Estimated by a model fitted to DFT

[ML-predicted HSE06] zinc-blende GaAs, 1NN complex of Fe substituting for Ga with one Co atom in an interstitial position: binding energy (positive if they attract) (between neutral defects) = 1.42 eV
[ML-predicted HSE06] bixbyite In2O3, vacancy of In next to interstitial Cu: binding energy for E_F pinned at mid-gap = 2.35 eV